Estimates for ideal, clean interfaces

Compound, Theory, Remark, Work of separation [J/m²]
SrMg (110) deposited on CuGaTe2 (110), estimated r2SCAN+rVV10, this method failed a lab check: work of separation, 1.52
Nb3Si2 (100) deposited on Hf2S (10-12), estimated r2SCAN+rVV10, -, 4.37
BaNb7O9 (001) deposited on SiO2 (100) [P4_12_12], estimated r2SCAN+rVV10, this method failed a lab check: work of separation, 2.34
Pm-3m ThRh3(100) on P6/mmm SrAg5(0001), estimated r2SCAN+rVV10, -, 3.1
Mo5Si3 (101) deposited on CdSnAs2 (110), estimated r2SCAN+rVV10, this method failed a lab check: work of separation, 2.08
Sc2C (0001) deposited on LaS (100), estimated r2SCAN+rVV10, -, 1.32
Ba5Nb4O15 (0001) deposited on Ba5Ta4O15 (0001), estimated r2SCAN+rVV10, -, 1.68
Hf3Te2 (001) deposited on LaMg3 (110), estimated r2SCAN+rVV10, -, 0.93
Pa (110) deposited on SiC2N4 (111), estimated r2SCAN+rVV10, this method failed a lab check: work of separation, 1.96
F-43m CdS(100) on F-43m CuI(100), estimated r2SCAN+rVV10, -, 1.24
TiRu (110) deposited on LaGa2 (0001), estimated r2SCAN+rVV10, -, 3.49
Mo (110) deposited on RbF (100), estimated r2SCAN+rVV10, this method failed a lab check: work of separation, 0.35